However they are worded, all statements below give machine-learned estimates of the named method's results, not calculations or measurements. Some random noise has been added.

Next is an extra Cr atom between lattice sites with Fe at a site normally held by Al as its nearest neighbour in wurtzite AlN (remark: all defects neutral), where ML-HSE06 puts the binding energy at about 2.31 eV.
The ML-HSE06 defect-pair binding energy (all species neutral, positive for attraction) for an interstitial Ag atom paired with As occupying one Hf site at nearest-neighbour distance in monoclinic HfO2 is 1.9 eV.
In ML-r2SCAN+rVV10, the impurity-modified work of separation associated with an overlayer of Mg(0001) on LiF(110) (rock salt structure) with 6.4e14 atoms/cm² of F at the buried interface (remark: this method failed a lab check: a work of adhesion's change between two substrates) is about 0.6 J/m².
Evaluating the association energy (energy released on pairing, with all species neutral) for a vacancy on the O sublattice with Mg substituting for In as its nearest neighbour in crystalline InGaZnO4, with Ga and Zn ordered in rows with ML-HSE06 gives 2.1 eV.
Our ML-HSE06 estimate of the pairing energy (isolated neutral defects minus neutral pair, positive if bound) for a complex of C occupying one O site and a single O vacancy at nearest-neighbour separation in tetragonal SrTiO3 is about 3.2 eV.
